Surrogate-model predictions (not simulated directly).

We ran ML-r2SCAN on orthorhombic Pd₃₀Zn₄As (No. 38) and found that its σ_abs/V for a small spherical nanoparticle in water at λ = 400–700 nm is 17.2 μm²/μm³. We ran ML-r2SCAN on LaSrPtSi3 (Fmmm) and found that its imaginary dielectric function ε2 (interband only) at 0.5 eV is 29.1.